Machine-learning estimates, not calculations

## α-quartz silica, K in an interstitial position complexed with Si-site Sn
surrogate hybrid DFT (HSE06) results
remark: shallow levels aren't counted
transition level below conduction band (+1/-1): 2.8 eV